Estimated by a model fitted to DFT

Within surrogate r2SCAN+rVV10, tetragonal Sr3Ti2O7(001)/tetragonal LaOBr(001) is found to have a work of separation W_sep of 0.33 J/m^2.

cubic TlBr(110)/orthorhombic P(010) was studied in surrogate r2SCAN+rVV10, where its work of separation W_sep equals 0.34 J/m^2.

W(110) [Im-3m]/monoclinic Sr2B2O5(101) was studied in surrogate r2SCAN+rVV10 (remark: this method failed a lab check: work of separation), where its work of separation W_sep equals 0.38 J/m^2.

cubic Al(100)/tetragonal Cr5B3(001) was studied in surrogate r2SCAN+rVV10, where its work of separation W_sep equals 5.08 J/m^2.